Surrogate-model predictions

Ir$_3$Ge$_7$(110) [Im-3m]/lanthanum phosphide (100) [Fm-3m] interface by ML-estimated r²SCAN+rVV10 (remark: this method failed a lab check: work of separation) -> separation work 1.53 J m⁻²
P42/nmc HfO2(101) on Pna21 ZnGeN2(100) by ML-estimated r²SCAN+rVV10 -> separation work 1.83 J m⁻²
SmRh(100) [Pm-3m]/silver aluminum selenide (103) [I-42d] interface by ML-estimated r²SCAN+rVV10 (remark: this method failed a lab check: work of separation) -> separation work 2.31 J m⁻²
Hf$_2$Ge(101) [I4/mcm]/RbDyO$_2$(10-11) [R-3m] interface by ML-estimated r²SCAN+rVV10 (remark: this method failed a lab check: work of separation) -> separation work 1.24 J m⁻²